Estimates from a network trained on simulations for possibly hypothetical materials (not simulated directly).

HfRh/Si (111) stack
functional: ML-DFT-r2SCAN
interfacial energy γ: -0.18 J/m^2

LaPb3/Ge (111) stack
functional: ML-DFT-r2SCAN
interfacial energy γ: 0.14 J/m^2

Y5Ge3/AlGaN2 (10-10) stack
functional: ML-DFT-r2SCAN
interfacial energy γ: 0.12 J/m^2

ZrAg/AlGaAs2 (110) stack
functional: ML-DFT-r2SCAN
interfacial energy γ: -0.29 J/m^2